Surrogate-model predictions

When the P4₂/mnm CrO₂ (101)/Fm3̄m TiC (100) interface is calculated with surrogate r2SCAN+rVV10, the work of separation is 2.5 J/m². We ran surrogate r2SCAN+rVV10 on the Cmc2₁ Si₂N₂O (100)/Fm3̄m Ba₂MgWO₆ (111) interface and found that its work of separation is 1.32 J/m². When Pm-3m LaZn(110) on Pm-3m TaIr3(111) is calculated with surrogate r2SCAN+rVV10, the work of separation is 3.49 J/m². When the I4/m Nb₄N₅ (001)/P6/mmm LaZn₅ (112̄1) interface is calculated with surrogate r2SCAN+rVV10, the work of separation is 2.13 J/m². We ran surrogate r2SCAN+rVV10 on the Pm3̄m TbHg (100)/P3̄m1 SnS₂ (0001) interface (remark: this method failed a lab check: work of separation) and found that its work of separation is 4.28 J/m². We ran surrogate r2SCAN+rVV10 on the Pna2₁ BiInO₃ (010)/Fd3̄m MgAl₂O₄ (110) interface and found that its work of separation is 2.31 J/m². We ran surrogate r2SCAN+rVV10 on the Im3̄m Nb (100)/Fm3̄m Xe (100) interface (remark: this method failed a lab check: work of separation) and found that its work of separation is 0.22 J/m². When the P6₃/mmc Ta₂AlC (0001)/P6₃/mmc SrIn₂P₂ (0001) interface is calculated with surrogate r2SCAN+rVV10 (remark: this method failed a lab check: work of separation), the work of separation is 2.71 J/m². We ran surrogate r2SCAN+rVV10 on the Pm3̄m SrMg (110)/Im3̄m Li (110) interface and found that its work of separation is 0.95 J/m². We ran surrogate r2SCAN+rVV10 on the Fm3̄m Co₂MnSi (211)/I4₁/amd YSi₂ (103) interface and found that its work of separation is 3.04 J/m². When Fd-3m MgCu2(100) on Pna21 BeSiN2(010) is calculated with surrogate r2SCAN+rVV10 (remark: this method failed a lab check: work of separation), the work of separation is 2.25 J/m². When the P2₁/c SrNb₂O₆ (010)/R3c BiFeO₃ (112̄0) interface is calculated with surrogate r2SCAN+rVV10, the work of separation is 1.66 J/m². We ran surrogate r2SCAN+rVV10 on the Pnma ZrPtGe (001)/P6₃/mmc NiSb (0001) interface and found that its work of separation is 4.08 J/m². When the P3̄m1 PtSe₂ (0001)/P6₁ In₂Se₃ (101̄0) interface is calculated with surrogate r2SCAN+rVV10 (remark: this method failed a lab check: work of separation), the work of separation is 0.26 J/m². When the I4̄ Cu₂ZnSnS₄ (001)/Pna2₁ ZnGeN₂ (010) interface is calculated with surrogate r2SCAN+rVV10, the work of separation is 1.41 J/m². We ran surrogate r2SCAN+rVV10 on the P31c Si₃N₄ (101̄0)/Fd3̄m MgAl₂O₄ (110) interface and found that its work of separation is 2.97 J/m². We ran surrogate r2SCAN+rVV10 on the Pm3̄m SrMg (110)/Fd3̄m ZnAl₂S₄ (110) interface (remark: this method failed a lab check: work of separation) and found that its work of separation is 1.2 J/m². When the P3̄1m BaSb₂O₆ (101̄1)/R3̄m CdCN₂ (011̄2) interface is calculated with surrogate r2SCAN+rVV10, the work of separation is 0.91 J/m². We ran surrogate r2SCAN+rVV10 on the P6₃/mmc Ti₂AlN (0001)/P6₃/mmc Ru₂B₃ (101̄1) interface and found that its work of separation is 5.89 J/m². When R-3m PdCoO2(01-15) on P-31m CdAs2O6(10-10) is calculated with surrogate r2SCAN+rVV10 (remark: this method failed a lab check: work of separation), the work of separation is 1.76 J/m². When the I4/mmm TiH₂ (112)/P3̄1m SrSb₂O₆ (112̄0) interface is calculated with surrogate r2SCAN+rVV10 (remark: this method failed a lab check: work of separation), the work of separation is 3.04 J/m². We ran surrogate r2SCAN+rVV10 on Al3Sc(111) on LiGaO2(010) (β-NaFeO2 structure) (remark: this method failed a lab check: a work of adhesion's change between two substrates) and found that its work of separation is 1.78 J/m². We ran surrogate r2SCAN+rVV10 on La (001) in contact with TaN-terminated TaN (112̄1) (ε-TaN structure) (remark: this method has passed no lab check, and failed one on pairs that react) and found that its work of separation is 2.91 J/m². We ran surrogate r2SCAN+rVV10 on P63/mmc Ti(10-10) on I41/amd YPO4(110) (remark: this method failed a lab check: work of separation) and found that its work of separation is 1.89 J/m². We ran surrogate r2SCAN+rVV10 on the I4/m Ga₂Te₅ (100)/P3̄m1 Sm₂O₂S (0001) interface and found that its work of separation is 0.34 J/m². When the I4/mmm Gd₂BiO₂ (001)/I4/mmm In (001) interface is calculated with surrogate r2SCAN+rVV10, the work of separation is 1.61 J/m². We ran surrogate r2SCAN+rVV10 on the Fd3̄m YPt₂ (100)/P6₃/mmc Nb₄AlC₃ (0001) interface and found that its work of separation is 3.99 J/m². When the P4₂/n Nb₃Si (100)/Pm3̄m Cu₃Au (100) interface is calculated with surrogate r2SCAN+rVV10, the work of separation is 3.7 J/m². We ran surrogate r2SCAN+rVV10 on the P6₃/mmc Ru (0001)/P4/mmm NbRu (111) interface and found that its work of separation is 4.9 J/m². We ran surrogate r2SCAN+rVV10 on Pm-3m HoTl(100) on Fm-3m Pd(111) and found that its work of separation is 4.38 J/m². When Pnma Ir3Si4(100) on Cmcm ZrSi2(001) is calculated with surrogate r2SCAN+rVV10, the work of separation is 2.78 J/m². We ran surrogate r2SCAN+rVV10 on the Pm3̄m SmRh (100)/I4₁/a SrWO₄ (001) interface (remark: this method failed a lab check: work of separation) and found that its work of separation is 1.56 J/m².